Task: estimate the ML-PBEsol + SOC result for ScCu3Ga2 (P63/mmc).
Answer: resistivity ρ at 300 K 17.4 μΩ cm

Q: What does ML-r2SCAN+U and HSE06 give for Au3CuScRa2O8 (I4/m)?
A: The ε_inf is 5.94.

Q: What does ML-HSE06 give for the (001) facet of Na2CuMg2O4F6·2H2O (P21/c) (from the bulk band edges)?
A: The ionization potential (IP) is 7.24 eV.

Task: estimate the ML-r2SCAN+rVV10 with HSE06 band edges result for BaSi2O5 (100)/Y2SiO5 (20-1).
Answer: valence-band offset (BaSi2O5 minus Y2SiO5) -0.84 eV

Q: What does ML-HSE06 give for the (01-12) facet of sodium bismuth indium sulfide Na4BiIn3S8 (R-3m) (from the bulk band edges)?
A: The ionization potential (IP) is 5.97 eV.

Task: estimate the ML-r²SCAN result for the Cs-La-Y-Pb compound CsLaYPb2 (P4/mmm).
Answer: E_f -0.52 eV per atom

Task: estimate the ML-r²SCAN result for the Pd–Au exchange defect in Mn-Pd-Au compound Mn2Pd5Au (Pbam) (charge: 0).
Answer: formation energy of a close antisite pair 0.21 eV

Q: What does ML-r²SCAN give for V_Sr^{0} in Sr10Sb2PtRh4 (I4/mcm) (Sr-rich)?
A: The formation energy is 1.59 eV.

Q: What does an ML model of a dielectric-dependent hybrid + SOC give for a SrHfO3/PbHfO3 heterostructure, (001) orientation, at the in-plane lattice constant of PrScO3 (remark: this method failed a lab check)?
A: The valence-band offset (SrHfO3 minus PbHfO3) is -1.26 eV.

Q: What does ML-r2SCAN with hybrid band edges give for the 4H-SiC/amorphous Nb0.6Sc0.4O2.1 interface (remark: a learned potential made the glass; this method failed a lab check)?
A: The electron barrier height is -0.13 eV.

Task: estimate the ML-BEEF-vdW, on RPBE's structures result for the (201) facet of Ag-Ga-Al compound Ag2Ga8Al (C2/m).
Answer: BEEF-vdW adsorption energy of CO -0.30 eV

Q: What does ML-r2SCAN with HSE06 band edges give for Li_Mg in InMg2PN4 (Pmn21) (remark: further charges may be stable)?
A: The charge-state transition level (1−/0) referenced to the VBM is 1.01 eV.